Rough figures, taken from calculations and perturbed at random.

In approximate PBE0, the pair binding energy (positive means attraction) for Hf_Zr⁰ + V_Zr⁴⁻ -> (Hf_Zr-V_Zr)⁴⁻ associated with a complex of Hf substituting for Zr and a Zr-site vacancy in monoclinic ZrO₂ (remark: Hf_Zr–v_Zr can rearrange into a lower defect; v_Zr can rearrange into a lower defect) is about -0.56 eV.
Approximate HSE06 hybrid DFT pair binding energy (positive means attraction) for Ga_As⁻ + V_As⁺ -> (Ga_As-V_As)⁰ for a complex of a Ga antisite on the As site and an As-site vacancy in zinc-blende GaAs (remark: Ga_As–v_As can rearrange into a lower defect; v_As can rearrange into a lower defect): 0.62 eV.
Approximate HSE06 hybrid DFT transition level ε(2+/0) measured from the VBM for In on Ga's site next to S on O's site in β-Ga2O3 (C2/m): 1.93 eV.
Method: approximate r2SCAN meta-GGA; property: GB segregation energy at the energetically preferred site; structure: the Al host with Rh solute at T = 900 K; value: -0.9 eV.
Applied to F as an interstitial at the interface of Si0.5Ge0.5 on Si(110) (1.19×10¹⁴ per cm²) (remark: the alloy is an ordered stand-in), approximate r2SCAN meta-GGA gives the segregation energy from bulk Si as about 0.0 eV.
The energy per unit area to separate the interface into unrelaxed slabs for TiS₂/ML WSSe (S side down), according to approximate r2SCAN+rVV10, is 0.2 J m-2.
